Neither calculated nor measured, every value below is a machine-learned model's estimate of what the named method would find. Some random noise has been added.

If ML-r2SCAN+rVV10 is used for NiAl(110) on N-terminated TaN(11-21) (ε-TaN type) with an amount of P equivalent to 0.50 ML trapped beneath the film (remark: this method has passed no lab check, and failed one on pairs that react), the resulting relaxed film-substrate work of separation is 2.5 J/m².
The ML-r2SCAN meta-GGA result for the segregation energy (energy change on moving the dopant from inside the semiconductor to its most stable interface site) of an interstitial C atom at the CoSi2/Si(110) interface (remark: an idealized interface) is about -2.3 eV.
ML-HSE06 hybrid DFT complex binding energy for neutral defects (energy cost of separating the pair) for Cd$_{Ge}$-Ta$_{i}$ in zinc blende GeSi (F$\bar{4}$3m, #216, long-range-ordered alloy): 1.9 eV.
With the ML-r2SCAN meta-GGA functional, the work of separation (relaxed, with the impurity staying on whichever surface gives the lower energy) for Pt3Sn(111) bonded to O-terminated delafossite-structured PdCoO2(0001) with 9.0 atoms/nm² of O in between (remark: not checked against measurements) works out to about 0.8 J/m².
The predicted relaxed separation work (lower of the values for leaving the impurity on the film or on the substrate) for Tl(0001) deposited over Mg at an areal density of 2.0 nm^-2 on molybdenum disilicide-structured MoSi2(001) (remark: not checked against measurements), using ML-r2SCAN meta-GGA, is 1.2 J/m².
The ML-r2SCAN+rVV10 value of the relaxed film-substrate work of separation for an overlayer of Sr(111) on TiAl-terminated antiperovskite-structured Ti3AlC(001) with 6.5e14 atoms/cm² of H at the buried interface (remark: this method has passed no lab check, and failed one on pairs that react) is 1.36 J/m².
For the Pt interstitial added to the AlV complex in diamond cubic Si (Fd-3m), the neutral-interstitial binding energy expected from ML-HSE06 hybrid DFT is about 4.4 eV.
Note that the ML-HSE06 hybrid DFT binding energy E_b for neutral defects (positive if bound) for the complex formed by a platinum-on-silicon substitution and the carbon interstitial (Pt_Si–C_i) in alpha-quartz SiO2 is 3.81 eV.
ML-r2SCAN meta-GGA segregation energy (minimum dopant energy over interface sites minus its energy within the semiconductor) for a substitutional Zn atom at the Si(100) face beneath a layer of PdGa (relaxed from COD 8103055) (remark: an idealized interface): -1.9 eV.
Here the complex binding energy (positive = bound) for neutral defects for Feᵢ–Pd_Ge in zinc blende Si₀.₅Ge₀.₅ (ordered arrangement of the alloy atoms) is given by ML-HSE06 hybrid DFT as 1.9 eV.
ML-r2SCAN meta-GGA interfacial dopant segregation energy for interstitial Ta at the Si(111) face beneath a layer of Er (remark: an idealized interface): -1.3 eV.
Here the binding energy (positive if they attract) (between neutral defects) for Zr on Si's site next to interstitial Au in zinc-blende SiGe (F-43m, an ordered alloy) is given by ML-HSE06 hybrid DFT as 2.4 eV.
In ML-HSE06 hybrid DFT, the total neutral-cluster binding energy associated with a cluster of one Al and three Sb substituted next to a vacancy in diamond-cubic Ge (Fd-3m) is 5.07 eV.
Note that the ML-HSE06 hybrid DFT stepwise interstitial binding energy for one Au atom in an interstitial position trapped by a single Sn2V defect in Si (remark: all defects neutral) is 4.1 eV.
When the Pd(111)-on-tugarinovite-structured MoO2(-101) interface carrying 13.6 atoms of F per square nanometre (remark: not checked against measurements) is treated with ML-r2SCAN meta-GGA, the interfacial work of separation (both surfaces relaxed, impurity retained by the one that binds it more strongly) is 1.0 J/m².
The ML-HSE06 hybrid DFT data give the pair binding energy for neutral pair from neutral constituents (positive = bound) for the magnesium-bismuth pair (Mg(Ge)–Bi(Ge)) in diamond-cubic Ge (Fd-3m) as 1.80 eV.
For the segregation energy (minimum dopant energy over interface sites minus its energy within the semiconductor) of Ga occupying one Si site located at the Si(111)/VGe2 (CrSi2 type) boundary (remark: an idealized interface), ML-r2SCAN meta-GGA yields about -0.78 eV.
The ML-HSE06 hybrid DFT prediction for the E_bind (neutral defects, energy cost of separating the pair) of the (Cuᵢ + Nbᵢ) complex in α-germanium is 0.99 eV.
